cubic CdSe(110)/CaSc2O4(001) junction; ML-r2SCAN+rVV10 with HSE06 band edges; ΔEv (CdSe relative to CaSc2O4): 1.30 eV
Pa-3 MgTe2(110) on F-43m GaN(100); ML-r2SCAN+rVV10 with HSE06 band edges; ΔEv (MgTe2 relative to GaN): 1.74 eV
BaTe(100)/CaMg2Sb2(0001) junction, lattice match 2; ML-r2SCAN+rVV10 with HSE06 band edges; ΔEv (BaTe relative to CaMg2Sb2): -1.26 eV
trigonal SiO2(01-11)/RbNdSe2(10-11) junction; ML-r2SCAN+rVV10 with HSE06 band edges (remark: 4f levels left out); ΔEv (SiO2 relative to RbNdSe2): -3.90 eV
GaSb(110)/BaAgP(10-10) junction; ML-r2SCAN+rVV10 with HSE06 band edges; ΔEv (GaSb relative to BaAgP): -0.17 eV
SrBr2(001)/Sm2O2Te(101) junction, lattice match 3; ML-r2SCAN+rVV10 with HSE06 band edges (remark: 4f levels left out); ΔEv (SrBr2 relative to Sm2O2Te): -2.50 eV
Pnma BaBr2(100) on I-42d CuInSe2(101); ML-r2SCAN+rVV10 with HSE06 band edges; ΔEv (BaBr2 relative to CuInSe2): -2.21 eV
I-42d CuBSe2(101) on Immm K2PtS2(011); ML-r2SCAN+rVV10 with HSE06 band edges; ΔEv (CuBSe2 relative to K2PtS2): 0.35 eV
NaCl(100)/RbMnF3(100) junction; ML-r2SCAN+rVV10 with HSE06 band edges; ΔEv (NaCl relative to RbMnF3): -0.87 eV
SrSe(100)/MgTe(10-10) junction; ML-r2SCAN+rVV10 with HSE06 band edges; ΔEv (SrSe relative to MgTe): -0.29 eV
SnNb2O6(100)/InSb(110) junction; ML-r2SCAN+rVV10 with HSE06 band edges; ΔEv (SnNb2O6 relative to InSb): -1.22 eV
La2SiO5(10-1)/FeSi(110) junction; ML-r2SCAN+rVV10 with HSE06 band edges; ΔEv (La2SiO5 relative to FeSi): -2.85 eV